Estimates, from a fitted model

Columns: ML-estimated electrical resistivity [μΩ cm]; ML-estimated thermal conductivity k [W/mK]
Ce0.1La0.9Ni0.84Bi2.04, 90 9
La7Pt4, 170 2.9
In4NiTm2Ge2, 47 17
Mo0.9Ti0.1, 9 90
AgWSi, 74 12
CoGa4Dy, 29 27
Nd2Ga9NiSi2, 35 22
NdCaGe2, 74 12